Read every value below as a machine-learned estimate of what the stated method would give, not as a calculation or measurement. Some random noise has been added.

The ML-estimated HSE06 hybrid DFT prediction for the E$_b$ (positive if bound) for neutral defects of cadmium substituting for germanium complexed with hydrogen substituting for germanium in zinc-blende SiGe (long-range-ordered alloy) is 1.4 eV.
In the ML-estimated r2SCAN meta-GGA description of the Ni3Ge (Cu3Au type)/Si (110) interface with one N atom in an interstitial position (remark: an idealized interface), the dopant segregation energy is -1.8 eV.
This section concerns Ga (010) bonded to NaF (001) (rock salt structure) with Cl at 2.9 atoms per nm² in between (remark: this method failed a lab check: a work of adhesion's change between two substrates), whose work of separation (relaxed separated slabs minus the joined interface, per unit area, with the impurity on its preferred side) in ML-estimated r²SCAN+rVV10 is 0.24 J m-2.
Property: interface segregation energy (lowest-energy interface site minus semiconductor bulk site); system: N at a site normally held by Si at the interface of Si (111) with an overlayer of YPb2 (remark: an idealized interface); ML-estimated r2SCAN meta-GGA value: -2.0 eV.
Entry for a substitutional Mg atom at the interface that SiGe (100) forms with VSi2 (CrSi2 type) (remark: an idealized interface): ML-estimated r2SCAN meta-GGA dopant segregation energy (positive if the dopant prefers the semiconductor interior to every interface site) = -0.97 eV.
In the ML-estimated r²SCAN+rVV10 description of the interface between Cu (001) and TiC (110) (rock salt structure) containing C impurities at 6.3e14 cm⁻² (remark: this method has passed no lab check, and failed one on pairs that react), the relaxed work of separation (impurity left on the energetically preferred surface) is 1.9 J m-2.
The table lists the ML-estimated HSE06 hybrid DFT pair binding energy (> 0 is attractive) for neutral pair from neutral constituents for Zn on In's site next to interstitial Pd in bixbyite In2O3 (Ia-3) as 3.2 eV.
The value we adopt for the ML-estimated r2SCAN meta-GGA relaxed work of separation (cost per unit area of detaching the film, with the impurity on the more favourable face) of NiSi (011) (MnP structure) coated with Pb (001), with C at 0.88 monolayer coverage at the boundary (remark: not checked against measurements) is 0.8 J m-2.
The value we adopt for the ML-estimated r2SCAN meta-GGA interfacial segregation energy (energy at the preferred interface site, taking the semiconductor interior as zero) of the Ti2Ga3/Si (111) heterointerface hosting the Be_Si substitutional defect (remark: an idealized interface) is -2.0 eV.
Evaluating the association energy (positive means attraction) for neutral defects for the S_i-Al_i associate in bixbyite indium oxide (Ia-3) with ML-estimated HSE06 hybrid DFT gives 2.2 eV.
Checked the ML-estimated HSE06 hybrid DFT pairing energy (neutral defects, isolated defects minus complex) for Au on La's site next to interstitial Cu in hexagonal La2O3 (P-3m1) and got 4.84 eV.
